Machine-learned estimates follow: all values approximate what the named method would give, and none is a calculation or measurement. Some random noise has been added.

Turning to an interface between LaGe and Ge(110) containing the Te_Ge substitutional defect (remark: an idealized interface), the ML-estimated r2SCAN interfacial dopant segregation energy amounts to -3.02 eV.
For the Pd(001)/YTaO4(010) (M′-fergusonite structure) boundary decorated with Cl at 13.0 atoms per nm² (remark: not checked against measurements), the ML-estimated r2SCAN work of adhesion (energy per area to part the interface into relaxed surfaces, leaving the impurity where the energy is lower) is 0.2 J/m².
The cumulative binding energy for a monovacancy with one S and two Zn substituted in its first shell in silicon (remark: all defects neutral), according to ML-estimated HSE06, is about 6.4 eV.
Entry for IrO2(101) (rutile structure) covered first with 3/4 ML of Mg and then with Ir(001) (remark: this method has passed no lab check, and failed one on pairs that react): ML-estimated r2SCAN+rVV10 work of separation = about 2.3 J/m².
